Estimates, from a fitted model

Columns: ML-estimated bulk modulus [GPa]; ML-estimated formation enthalpy [eV/at.]; ML-estimated Debye temperature [K]; ML-estimated thermal conductivity [W/(cm K)]
NiC$_{11}$ = 173 0.22 927 0.54
Ni$_{0.99}$BMo$_{0.01}$ = 248 -0.27 631 0.349
C$_2$SiTi = 185 -0.35 744 0.51
Sr$_3$Tm$_2$SeO$_5$ = 93 -3.37 324 0.0220
SmVS3 [Pnma] = 95 -1.73 338 0.0167
Si3P2 = 59 -0.21 497 0.156
YAu$_2$B$_2$ = 152 -0.45 282 0.242